Rough figures, taken from calculations and perturbed at random.

With the approximate HSE06 + spin-orbit coupling functional, the hole barrier from the first layer into the second for Si0.9375Ge0.0625/Si0.75Ge0.25 on Si0.9375Ge0.0625(001) works out to about 0.0 eV.
For reference, the approximate HSE06 + spin-orbit coupling hole barrier from the first layer into the second for InAs0.4375P0.5625/InP0.6875Sb0.3125 on GaSb(001) is -0.2 eV.
Within approximate HSE06 + spin-orbit coupling, the hole barrier from the first layer into the second for an In0.875Al0.125As0.75Sb0.25/InGaAs (In content 81.25%) heterostructure, (001) orientation, at the in-plane lattice constant of AlSb comes to 0.04 eV.
The table lists the approximate HSE06 + spin-orbit coupling hole barrier from the first layer into the second for InAs0.625P0.375/In0.4375Ga0.5625As on InP(001) as about -0.08 eV.
As for a CdSSe (Se content 25%)/CdSTe (Te content 6.25%) heterostructure, (110) orientation, at the in-plane lattice constant of CdS0.75Se0.25, the hole barrier from the first layer into the second with approximate HSE06 + spin-orbit coupling comes out at about -0.17 eV.
